Compound & Functional & Remark & Formation energy [eV atom⁻¹] \\
\hline
amorphous La67Sb10Te18Se5 & ML-r²SCAN+rVV10 & a learned potential made the glass & -1.0 \\
amorphous SiO$_2$-CaO-TiO$_2$ (36 mol% CaO and 9 mol% TiO$_2$, balance SiO$_2$) & ML-r²SCAN+rVV10 & a learned potential made the glass & -3.2 \\
amorphous Hf41Ni25Si17Al17 oxynitride with 83% N & ML-r²SCAN+rVV10 & a learned potential made the glass & -1.6 \\
amorphous Fe$_{65}$Zr$_{21}$B$_9$Mo$_5$ & ML-r2SCAN meta-GGA & a learned potential made the glass & 0.1 \\